Learned estimates of DFT results (not first-principles results).

| Crystal | Space group | Method | Remark | Result |
|---|---|---|---|---|
| amorphous Si17Se50Ta33 | - | ML-r2SCAN+rVV10 | a learned potential made the glass | average CN 5.7 |
| Nb3CuGa3Si2 | P-62m | ML-r2SCAN | - | mass per unit volume 7.46 g/cm^3 |
| P63mc PbI2(0001) on C2/m As2Te3(001) | - | ML-r2SCAN+rVV10 | - | shortest interatomic distance across the interface 3.63 Å |
| Fe4 Ga5 Ru1 | Pbam | ML-r2SCAN | - | mass per unit volume 8.60 g/cm^3 |
| Lu1 Mg1 Se4 Sr2 | P2/m | ML-r2SCAN | - | transverse acoustic velocity 2.51 km s⁻¹ |
| LaCoMnGe2 | P4/nmm | ML-r2SCAN | - | N(EF) 0.354 per eV per atom |
| As1 Cs1 Mg4 Sb2 | P4/mmm | ML-r2SCAN | - | cohesive energy (E_coh) 2.63 eV atom⁻¹ |
| Al5 Ca1 Rh2 | Immm | ML-r2SCAN | - | Pugh's ratio B/G 2.34 |